Approximate values: calculated results with some random noise added.

Note that the approximate r²SCAN+rVV10 work per unit area to separate the interface into two free surfaces for a ZnTe(110) (F-43m)/P2O5(100) (Pnma) stack is about 0.26 J m⁻².
Property: interfacial segregation energy (Ge bulk reference); system: an interstitial Cl atom at the Si0.5Ge0.5-on-Ge(001) interface (1.55×10¹⁴ per cm²) (remark: the alloy is an ordered stand-in); approximate r²SCAN value: -0.19 eV.
Approximate r²SCAN+rVV10 with HSE06 band edges valence-band offset (HfS3 minus PtO2) for a PtO2/HfS3 van der Waals heterostructure (remark: this method failed a lab check: barrier for holes): 1.74 eV.
The approximate r²SCAN (VASP, relaxed, k points: 4) value of the ΔΦ_Bn for a-Ti0.50Ge0.50/Ge contact sample 2 with interstitial B in the film (site 1, neighbors: 3 Ti, 5 Ge) is about 0.08 eV.
For a system consisting of a Mg–vacancy defect pair (Mg_Hf–V_O) in ordered Hf0.5Zr0.5O2 (Pc, no. 7, an ordered alloy), the approximate HSE metastable E(−3/−4) - E_VBM is 5.7 eV.
For the E_seg,min for the Al(Sn) alloy at 600 K, the approximate r²SCAN value is about -0.88 eV.
For Ni migration by the vacancy mechanism in Ta (Im-3m, bcc, on Ta's site, paired with a vacancy of Ta), approximate r²SCAN gives the E_a for diffusion as about 3.83 eV.
